* trigonal Mg3 Pt12 Sc8 Zn1 (No. 156): ML-DFT-r2SCAN lowest plasma frequency 4.31 eV
* tetragonal B1 Cu3 Se4 (No. 121): ML-DFT-r2SCAN lowest plasma frequency 3.14 eV
* Mn7Ga2Cu10B (Pm): ML-DFT-r2SCAN lowest plasma frequency 2.34 eV
* Cr8IrCu2 (C2/m): ML-DFT-r2SCAN lowest plasma frequency 1.29 eV
* monoclinic Bi6 Co1 Ru1 (No. 12): ML-DFT-r2SCAN lowest plasma frequency 1.40 eV
* orthorhombic La1 Mg2 Ni1 (No. 63): ML-DFT-r2SCAN lowest plasma frequency 2.43 eV
* hexagonal C1 Si2 Zr6 (No. 189): ML-DFT-r2SCAN lowest plasma frequency 1.98 eV
* orthorhombic Ga9 Y2 Zr1 (No. 65): ML-DFT-r2SCAN lowest plasma frequency 4.44 eV
* tetragonal Cu4 F3 Te1 (No. 139): ML-DFT-r2SCAN lowest plasma frequency 1.13 eV
* monoclinic C2 Ge1 Ti9 (No. 8): ML-DFT-r2SCAN lowest plasma frequency 1.28 eV
* Bi3S2 (R-3c): ML-DFT-r2SCAN lowest plasma frequency 2.68 eV
* orthorhombic Cl1 I2 Ru1 (No. 38): ML-r²SCAN+rVV10 lowest plasma frequency 0.12 eV